Neural-network predictions for materials that may not exist.

Compound; Theory; Valence offset (film less substrate) [eV]
orthorhombic Sb2Se3(100)/cubic ZnAl2O4(100) interface; ML-r2SCAN+rVV10 with HSE06 band edges; 2.9
tetragonal SrWO4(101)/rhombohedral RbYS2(0001) interface; ML-r2SCAN+rVV10 with HSE06 band edges; -2.8
cubic SrF2(111)/monoclinic Cu2SiS3(010) interface; ML-r2SCAN+rVV10 with HSE06 band edges; -5.0
orthorhombic AlTaO4(010)/cubic Ge(110) interface; ML-r2SCAN+rVV10 with HSE06 band edges; -3.9